Learned estimates of DFT results for possibly hypothetical materials:

Formula	Symmetry	Method	C33 [GPa]
Sc5Al4	C2/m	ML-r²SCAN	137
Th2Mn8Zn8Cu3Pt2	Cmm2	ML-r²SCAN	180